Estimated by a model fitted to DFT

Q: What does estimated HSE06 give for a nearest-neighbor Sc_{Ga}–Ta_{Ga} pair in ZB gallium arsenide?
A: The complex binding energy for neutral defects (isolated defects minus complex) is 0.1 eV.